Estimates for ideal, clean interfaces

formula	functional	remark	work of separation [J/m²]
face-centered cubic Au(100)/cubic Ir(110)	ML-predicted r²SCAN+rVV10	-	3.51
Sb(0001)/O-ended PtCoO₂(0001)	ML-predicted r²SCAN+rVV10	this method has passed no lab check, and failed one on pairs that react	1.45
hexagonal Nb₂GaC(0001)/cubic Ge(110)	ML-predicted r²SCAN+rVV10	this method failed a lab check: work of separation	3.67
Cu3Au-type VIr₃(100)/hexagonal LaZn₅(0001)	ML-predicted r²SCAN+rVV10	-	4.47
cubic NaCl(100)/sulvanite-type Cu₃TaTe₄(100)	ML-predicted r²SCAN+rVV10	-	0.38
stannite-type Cu₂CdGeTe₄(001)/antifluorite Na₂Te(111)	ML-predicted r²SCAN+rVV10	-	0.42
tetragonal CoPt(100)/trigonal Ta₂C(101̄0)	ML-predicted r²SCAN+rVV10	-	5.41
InSe(0001) [P6₃/mmc]/tetragonal Sr₄As₂O(001)	ML-predicted r²SCAN+rVV10	-	0.44
cubic ZrRu(111)/hexagonal NbSe₂(0001)	ML-predicted r²SCAN+rVV10	-	2.53
orthorhombic WP₂(010)/rhombohedral CaMgC₂O₆(101̄4)	ML-predicted r²SCAN+rVV10	this method failed a lab check: work of separation	0.34
rutile-type RuO₂(100)/cubic Mo₃Ga(110)	ML-predicted r²SCAN+rVV10	-	4.27
R-3m Bi(0001) on P4/nmm TaMoN(001)	ML-predicted r²SCAN+rVV10	-	0.83
monoclinic TaAs₂(101̄)/orthorhombic MoGe₂(100)	ML-predicted r²SCAN+rVV10	-	2.91
Im-3m K(110) on I-43d Sc4C3(110)	ML-predicted r²SCAN+rVV10	this method failed a lab check: work of separation	0.75
monoclinic ZnSiO₃(100)/rhombohedral perovskite PrAlO₃(0001)	ML-predicted r²SCAN+rVV10	-	1.84
t-HfO₂(101)/cubic Ca₃SnO(100)	ML-predicted r²SCAN+rVV10	-	1.2
hexagonal HfB₂(101̄1)/cubic CuCl(110)	ML-predicted r²SCAN+rVV10	this method failed a lab check: work of separation	1.68
cubic ZrIr₃(100)/rhombohedral perovskite LaCuO₃(011̄2)	ML-predicted r²SCAN+rVV10	-	6.1
tetragonal CoPt(101)/FeB-type TiB(101)	ML-predicted r²SCAN+rVV10	-	4.62
P63/mmc Ti(0001) on I41/amd BaCu2O2(112)	ML-predicted r²SCAN+rVV10	this method failed a lab check: work of separation	3.98
R-3m Ge4As2Te7(0001) on P63/mmc BN(0001)	ML-predicted r²SCAN+rVV10	-	0.27
orthorhombic AuSn₄(001)/face-centered cubic Rh(111)	ML-predicted r²SCAN+rVV10	-	2.73
cubic LaRu₂(111)/tetragonal BaO₂(001)	ML-predicted r²SCAN+rVV10	this method failed a lab check: work of separation	3.34
Pm-3m HoHg(110) on R-3c Ni3C(01-12)	ML-predicted r²SCAN+rVV10	-	3.42